Rough figures, taken from calculations and perturbed at random

α-aluminum oxide (space group R-3c), C substituting for O next to Hf substituting for Al; approximate DFT-HSE06; ε(0/−) − Ev: 4.8 eV
4H-SiC (space group P63mc), Ti on Si's site next to a vacancy of Si; approximate DFT-HSE06 (remark: Ti_Si–v_Si(0) can rearrange into a lower defect; Ti_Si–v_Si(-1) can rearrange into a lower defect; Ti_Si–v_Si can rearrange into a lower defect); ε(0/−) − Ev: 1.34 eV
α-quartz silicon dioxide, Ga substituting for Si next to Zr substituting for Si; approximate DFT-HSE06; ε(0/−) − Ev: 1.65 eV
monoclinic HfO2 (space group P21/c), La on Hf's site next to Ta on Hf's site; approximate DFT-HSE06; ε(−/2−) − Ev: 5.2 eV